Calculated results with some random noise added

With approximate HSE06, we obtain for the nearest-neighbour configuration of one Ba atom in place of a host Hf atom and the C_O substitutional defect in baddeleyite-type HfO2 (remark: the host may rearrange around Ba_Hf–C_O(+4); Ba_Hf–C_O(+4) may not be converged; the host may rearrange around C_O(+6); C_O(+6) may not be converged) a pair binding energy (Ba_Hf(-2) + C_O(+6) → Ba_Hf–C_O(+4)) of 4.05 eV. Calculations on a complex of a boron atom occupying a gallium site and a C_N substitution in wurtzite GaN with approximate HSE06 (remark: B_Ga–C_N(+3) has rearranged away from the named sites; the host may rearrange around C_N(+3)) yield a binding energy of the pair in charge state +3 of 2.35 eV.